A fitted model's guesses.

CoKO2 (100) [P2_1/c] was studied in ML-r2SCAN+U, where its surface formation energy equals 0.3 J/m^2.

Ta2Co/ZnO(0001) was studied in ML-r2SCAN with HSE06 band edges (remark: this method failed a lab check), where its φBn equals -0.8 eV.